formula; symmetry; system; method; remark; E_f(q = 0, EF = E_VBM) [eV]
Na₂B₄O₇; P1̄; O-site vacancy (VO), in the growth environment that most promotes this defect; ML-r2SCAN with HSE06 band edges; further charges may be stable; 1.91
CdSbP; C2; Ga-on-P substitution (GaP), in the growth environment that most promotes this defect; ML-r2SCAN+rVV10 with HSE06 band edges; further charges may be stable; 1.55
Li₃DySb₂; P3̄m1; Zr-on-Dy substitution (ZrDy), in the growth environment that most promotes this defect; ML-r2SCAN with HSE06 band edges; further charges may be stable; 0.56
TlCdCoAsS₂; Pmma; Cd-on-Tl antisite (CdTl), in the growth environment that most promotes this defect; ML-r2SCAN+rVV10 with HSE06 band edges; further charges may be stable; 0.92